# Approximate values from a learned model for materials that may not exist (not first-principles results)

## HfCuF6 [#25]
ML-DFT (r2SCAN) results
electron band mass: 12.8 m0

## NdSbO3 [#62]
ML-hybrid DFT (HSE06) results
formation energy: -2.37 eV/atom

## melt-quenched amorphous Ga15As13Te72 (at.%)
ML-r2SCAN+rVV10 results
remark: a learned potential made the glass
per-atom formation energy: -0.04 eV/atom

## Al2La3Si2 [#12]
ML-DFT (r2SCAN) results
estimated VBM–CBM gap: 0.00 eV

## GdCaSrSbO6 [#225]
ML-DFT (r2SCAN) results
compression modulus: 144 GPa

## Bi(0001)/ZrSiO4(100)
ML-r2SCAN+rVV10 with HSE06 band edges results
electron injection barrier: 1.91 eV

## AlAs/InxAl1−xP (x = 0.1875) interface, coherently strained to (001)-oriented GaAs
ML-HSE06+SOC results
remark: this method failed a lab check
conduction band discontinuity ΔEc (positive if higher in In0.1875Al0.8125P): -0.26 eV

## SnTi2Mg2Ca3O11 [#2]
ML-hybrid DFT (HSE06) results
estimated VBM–CBM gap: 4.85 eV